Task: estimate the ML-r2SCAN meta-GGA result for a dilute P solute in Zr in P63/mmc, No. 194.
Answer: solution energy relative to the elemental solute -1.48 eV

Q: What does ML-r2SCAN meta-GGA give for a dilute Ag solute in Mn in Im-3m, No. 229?
A: The solution energy relative to the elemental solute is 0.66 eV.